Estimates from a network trained on simulations

Calculations on Fe₂In₂I in #194 with ML-r²SCAN+rVV10 yield a bulk modulus of 42.7 GPa.